Estimates for ideal, clean interfaces

cubic NdB₆(111) on an orthorhombic BiNbO₄(010) substrate | estimated r2SCAN+rVV10 (remark: this method failed a lab check: work of separation) | work of separation: 0.71 J/m²
hexagonal HfB₂(112̄0) on a cubic RuAl(110) substrate | estimated r2SCAN+rVV10 | work of separation: 4.81 J/m²
P4/mmm TiAl(001) on R-3m Bi2GeTe4(0001) | estimated r2SCAN+rVV10 (remark: this method failed a lab check: work of separation) | work of separation: 2.55 J/m²
NiAl(110) on a HfSiO₄(101) substrate | estimated r2SCAN+rVV10 (remark: this method failed a lab check: a work of adhesion's change between two substrates) | work of separation: 1.19 J/m²
tetragonal CaHBr(001) on an orthorhombic Sb₂S₃(101) substrate | estimated r2SCAN+rVV10 | work of separation: 0.2 J/m²
Cmcm Nb2B3(010) on P-3m1 Co2AlSi2(11-20) | estimated r2SCAN+rVV10 | work of separation: 3.98 J/m²
P42/mnm CoF2(101) on Pnma BeAl2O4(100) | estimated r2SCAN+rVV10 | work of separation: 1.78 J/m²
cubic ZrN(100) on a hexagonal Nb₂GaC(101̄0) substrate | estimated r2SCAN+rVV10 | work of separation: 2.8 J/m²